At the ML-DFT (r2SCAN) level, trigonal Ac2GdCo8B7 (#164) shows a spin polarisation of current of 8 %.

According to ML-DFT (r2SCAN), orthorhombic Cr3AcPd12 (#51) has a spin polarisation of current of -5 %.

At the ML-DFT (r2SCAN) level, TiVIn4 (P4/mmm) shows a spin polarisation of current of -11 %.

At the ML-DFT (r2SCAN) level, tetragonal V4ZnFe5Ni3Pd5 (#123) shows a spin polarisation of current of 10 %.

According to ML-r²SCAN+U, tetragonal GaCrGeO6 (#102) has a spin polarisation of current of 100 %.

According to ML-DFT (r2SCAN), tetragonal Ca2TiNi3Sn4 (#121) has a spin polarisation of current of 6 %.

At the ML-DFT (r2SCAN) level, tetragonal Hf2NbNi5B2 (#127) shows a spin polarisation of current of 7 %.

At the ML-DFT (r2SCAN) level, ScCo4Ge2 (P42/mnm) shows a spin polarisation of current of 57 %.

At the ML-DFT (r2SCAN) level, monoclinic V3WRh (#12) shows a spin polarisation of current of -7 %.

According to ML-DFT (r2SCAN), orthorhombic CuZrCoSe4 (#74) has a spin polarisation of current of 68 %.

According to ML-DFT (r2SCAN), Ca6Ga27GeRu15Au (I4/mmm) has a spin polarisation of current of 8 %.

At the ML-DFT (r2SCAN) level, tetragonal Mg8Fe7Co3N10 (#115) shows a spin polarisation of current of 18 %.